Estimated by a model fitted to DFT

| crystal | case | theory | energy barrier for diffusion (excluding formation) [eV] |
|---|---|---|---|
| SiC | Cr on Si moving with a neighbouring V_Si in charge state +1, 4H | ML-r2SCAN | 5.61 |